* monoclinic Ag2 Ga1 In1 Mo4 O16 (No. 8): ML-r²SCAN predicted least direct gap 2.7 eV
* hexagonal F6 N1 Na3 O3 Si1 (No. 194): ML-HSE predicted least direct gap 5.4 eV
* monoclinic Hf1 Mg4 N4 (No. 15): ML-HSE predicted least direct gap 2.4 eV
* tetragonal Br4 Se1 Zn1 (No. 82): ML-HSE predicted least direct gap 3.0 eV